ML-r2SCAN gives Zr₃Nb deposited on amorphous SiO₂ (remark: a learned potential made the glass; this method failed a lab check) an effective work function of the metal on the dielectric of 3.68 eV. ML-r2SCAN predicts that W₃Rh deposited on amorphous SiO₂ (remark: a learned potential made the glass; this method failed a lab check) has an effective work function of the metal on the dielectric of 4.30 eV. ML-r2SCAN gives V3Au on amorphous HfSiO4 (remark: a learned potential made the glass; this method failed a lab check) an effective work function of the metal on the dielectric of 4.27 eV. ML-r2SCAN gives Al₃Zr deposited on amorphous ZrO₂, with 4.5 interfacial O atoms per nm² (remark: a learned potential made the glass; this method failed a lab check) an effective work function of the metal on the dielectric of 3.63 eV. ML-r2SCAN predicts that AlY deposited on amorphous SiO₂ (remark: a learned potential made the glass; this method failed a lab check) has an effective work function of the metal on the dielectric of 3.28 eV. ML-r2SCAN predicts that crystalline Nb₃Ir deposited on amorphous HfO₂ (remark: a learned potential made the glass; this method failed a lab check) has an effective work function of the metal on the dielectric of 3.91 eV. ML-r2SCAN gives Al₃La deposited on amorphous ZrO₂, with 2 interfacial O atoms per nm² (remark: a learned potential made the glass; this method failed a lab check) an effective work function of the metal on the dielectric of 3.63 eV. ML-r2SCAN predicts that Al₃Zr deposited on amorphous HfO₂, with 4.5 interfacial O atoms per nm² (remark: a learned potential made the glass; this method failed a lab check) has an effective work function of the metal on the dielectric of 3.57 eV.